compound  method  remark  electron barrier [eV]
TaO1.82N0.45 deposited on Ge  ML-r2SCAN with hybrid band edges  a learned potential made the glass; this method failed a lab check  1.25
Al0.8B0.2O1.5 deposited on SiGe  ML-r2SCAN with hybrid band edges  a learned potential made the glass; this method failed a lab check  2.41
LuErO3 deposited on 1L-MoS2  ML-r2SCAN with hybrid band edges  a learned potential made the glass; this method failed a lab check; 4f levels left out  3.28
amorphous Ti0.6Hf0.4O2 on Ge  ML-r2SCAN with hybrid band edges  a learned potential made the glass; this method failed a lab check  1.49
Al0.8Zr0.2O1.6 deposited on Ge7Sn  ML-r2SCAN with hybrid band edges  a learned potential made the glass; this method failed a lab check  3.20
amorphous Si0.7Nd0.3O1.85 on Si  ML-r2SCAN with hybrid band edges  a learned potential made the glass; this method failed a lab check; 4f levels left out  2.41
Ta0.9Tm0.1O2.4 deposited on GaN  ML-r2SCAN with hybrid band edges  a learned potential made the glass; this method failed a lab check; 4f levels left out  1.34
Ge0.5Nb0.5O1.93N0.21 deposited on 1L-WSe2  ML-r2SCAN with hybrid band edges  a learned potential made the glass; this method failed a lab check  -0.15
amorphous Ti0.9Al0.1O1.95 on InGaAs2  ML-r2SCAN with hybrid band edges  a learned potential made the glass; this method failed a lab check  1.47
GexHf1−xO2 (x = 0.6) deposited on GaN  ML-r2SCAN with hybrid band edges  a learned potential made the glass; this method failed a lab check  1.47
Al0.6Si0.4O0.38N0.88 deposited on InP  ML-r2SCAN with hybrid band edges  a learned potential made the glass; this method failed a lab check  2.49
Sc0.8Si0.2O1.6 deposited on Ge  ML-r2SCAN with hybrid band edges  a learned potential made the glass; this method failed a lab check  3.02
La0.6Ga0.4O1.5 deposited on 1L-MoS2  ML-r2SCAN with hybrid band edges  a learned potential made the glass; this method failed a lab check  3.09
Y0.6Sr0.4O0.79N0.34 deposited on 4H-SiC  ML-r2SCAN with hybrid band edges  a learned potential made the glass; this method failed a lab check  -0.55
SiZrS4 deposited on GaN  ML-r2SCAN with hybrid band edges  a learned potential made the glass; this method failed a lab check  1.29
LaO1.09N0.27 deposited on 1L-WSe2  ML-r2SCAN with hybrid band edges  a learned potential made the glass; this method failed a lab check  2.25